Surrogate-model predictions

We ran ML-predicted r2SCAN+rVV10 on a film of CaCd2As2(0001) on HfSe2(0001) and found that its work of separation is 0.4 J/m^2.

When a film of NdPt2(100) on VFeSb(110) is calculated with ML-predicted r2SCAN+rVV10 (remark: this method failed a lab check: work of separation), the work of separation is 2.9 J/m^2.